Machine-learning estimates for known or invented materials (not calculations).

Compound  Space group  System  Functional  Remark  Result
In₀.₁₈₇₅Al₀.₁₂₅Ga₀.₆₈₇₅As₀.₇₅P₀.₂₅/In₀.₅₆₂₅Al₀.₃₇₅Ga₀.₀₆₂₅P heterostructure grown on GaAs₀.₃₇₅P₀.₆₂₅(001)  -  -  ML-HSE06 with spin–orbit coupling  this method failed a lab check  hole barrier from the first layer into the second 0.6 eV
Co3Cu5  Pmmm  -  ML-DFT (r2SCAN)  -  formation energy 0.1 eV/atom
TiN(001) on PbWO4(001) (scheelite structure)  -  -  ML-r²SCAN+rVV10  this method failed a lab check  work of separation 0.9 J/m²
trigonal AlCoN₄ScV  #143  (112̄6) slab  ML-DFT (r2SCAN)  -  work function 3.7 eV